Q: What does ML-r2SCAN give for Ta2Ti2In2N3 [R-3m, no. 166]?
A: The K0 is 178 GPa.

Q: What does ML-r2SCAN give for Te and Na on each other's sites in Li2NaRb4CsTe4 [P-1, no. 2] (charge: 0)?
A: The defect formation energy E_form of a closely spaced antisite pair is 2.97 eV.